# Neural-network predictions for possibly hypothetical materials (not first-principles results)

Formula & Symmetry & Functional & Result \\
\hline
Cr$_4$In$_4$AsWO$_{10}$ & P2/c & ML-r²SCAN & plasma frequency ω$_p$ 2.67 eV \\
Mg$_4$MnSe$_5$ & I$\bar{4}$ & ML-r2SCAN+rVV10 & electron effective mass m* 0.35 m0 \\